Estimated by a model fitted to DFT

At the surrogate DFT-HSE06 level, a Be–Te defect pair (Be_i–Te_N) in hexagonal GaN shows a binding energy E_b ((Te_N–Be_i)⁺ from Te_N⁺ + Be_i²⁺ + 2 e⁻, positive if bound) of -0.11 eV.